Estimates, from a fitted model

Columns: ML-estimated volume per atom [Å³]; ML-estimated formation enthalpy [eV/atom]; ML-estimated shear modulus G [GPa]
AsSCl3F6: 19.13 -1.48 4.86
RbBa2Mg2V3O12: 14.48 -2.88 38.4
ZnN2O6 (Pa-3, No. 205): 11.86 -0.64 11.8
CdH6Si6INO3: 16.68 -0.71 12.2
F-43m MnInGePt: 16.75 -0.37 30.6
Al3FeGeBO9: 11.27 -2.77 68
Ca4MnNi2Au4F26: 14.41 -2.43 17.5
LuSi2Ag3S7: 20.9 -0.88 20.6
C2/c Li4Zr3Te16: 28.8 -0.76 15.2
H16C6Br2Li2O: 10.46 -0.38 5.6
BeC4O6N8H4Br2: 13.44 -0.33 6.9
H5Si0.48C5.52IO: 13.46 -0.15 4.45
AsNb3O15Sr5: 13.47 -3.03 59
FePt0.75Pd2.25: 14.20 -0.19 69
ScFeSn: 18.37 -0.46 51
Mn2CuC10S10: 21.7 0.16 7.7